Surrogate-model predictions for materials that may not exist.

When an Ag_{i} center in orthorhombic barium titanate is calculated with ML-r²SCAN, against HSE06's band edges, the min(ET − EV, EC − ET) for the deepest defect level is 1.08 eV.
When a-Si20.5Al11.4Zr3.9B3.5O39.4N21.2 is calculated with ML-r²SCAN with HSE06's shift (remark: a learned potential made the glass; this method failed a lab check), the RI at 633 nm is 1.805.